Within ML-HSE06 + spin-orbit coupling, Al₀.₀₆₂₅Ga₀.₉₃₇₅As₀.₄₃₇₅P₀.₅₆₂₅/In₀.₀₆₂₅Al₀.₃₁₂₅Ga₀.₆₂₅As, coherently strained to (001)-oriented GaAs (remark: this method failed a lab check) is found to have a conduction-band edge of the second layer above that of the first layer of -0.05 eV.

Within ML-r2SCAN+rVV10, the thallium aluminum oxide Tl₂AlO₃ (space group Imm2) is found to have an E_f of -1.83 eV per atom.

germanium boron oxide glass (B/(Ge+B) = 0.2) was studied in ML-r2SCAN+rVV10 (remark: a learned potential made the glass), where its Young's modulus E equals 40.5 GPa.

Within ML-r²SCAN, the uranium zinc germanide U₃Zn₄Ge₂ (space group P6₃mc) is found to have a compression modulus of 84 GPa.